Estimates from a network trained on simulations for known or invented materials:

Compound, Symmetry, Case, Theory, Remark, Result
BaSrTiS4, P21/m, "(001) surface, from the bulk band edges", ML-r²SCAN+rVV10, -, ionisation energy 4.24 eV
AsAu6Cu5, Immm, -, ML-r2SCAN meta-GGA, -, bare plasma frequency ωpl 5.44 eV
C3H8NNaO6S, P21/c, -, ML-r²SCAN+rVV10, -, average electron effective mass 7.5 m_e
CoNbO8Sr4, Cmmm, at 300 K, ML-r²SCAN+U, -, isotopically pure lattice thermal conductivity 6.6 W/m-K
"a-Ta–Zr–O (26.3 at.% Ta, 2.6 at.% Zr and 71.1 at.% O)", -, -, ML-r²SCAN with HSE06's shift, a learned potential made the glass; this method failed a lab check, estimated optical band gap (Tauc) 4.67 eV
AsGe2P3Zn2, C2, -, ML-r²SCANh, -, static k value 11.9
PbSc2Si2, Cmmm, -, ML-r²SCAN+rVV10, -, enthalpy of formation -0.64 eV atom⁻¹
β-W, -, isolated Si impurity, ML-r2SCAN meta-GGA, -, E_sol relative to the pure solute element 0.19 eV
CaF6SrZn, P-31c, -, ML-r2SCAN meta-GGA, -, average electron effective mass 0.59 m_e
Mn10PS9, Fm-3m, -, ML-r2SCAN meta-GGA, -, compression modulus 75 GPa
FeCoTa metallic glass (atomic ratio Fe:Co:Ta = 78:11:11), -, -, ML-r2SCAN meta-GGA, a learned potential made the glass, mass density 9.28 g/cm³
AuNi3, Imm2, -, "ML-r²SCAN, quasi-harmonic to first order", -, direction-averaged linear expansion coefficient αL(300 K) computed with the r2SCAN functional 13.6 ×10⁻⁶ K⁻¹